# Learned estimates of DFT results

## a-Si₀.₇Sr₀.₂₂P₀.₀₈Ox
ML-DFT-r2SCAN results
remark: a learned potential made the glass
zero-frequency dielectric constant: 6.01